{"compound": "Ba2RuF8", "space_group": "C2/m", "system": "(20-1) surface, from the bulk band edges", "method": "ML-r2SCAN", "ionization energy [eV]": 6.5}
{"compound": "thallium iodide (TlI2)", "space_group": "I41/a, no. 88", "system": "(101) face, from the bulk band edges", "method": "ML-HSE06", "ionization energy [eV]": 6.4}